Output of a DFT surrogate for possibly hypothetical materials (not simulated directly).

1. C6H12BiBr2O4 (P-1): ML-r2SCAN+rVV10 me* 4.3 mₑ
2. C14H8N2S2 (P21/c): ML-r2SCAN+rVV10 me* 4.1 mₑ
3. Cu2BaGeTeS3 (P212121): ML-r2SCAN meta-GGA me* 0.51 mₑ
4. CrBaP4O10 (P4/ncc): ML-r2SCAN+U me* 5.1 mₑ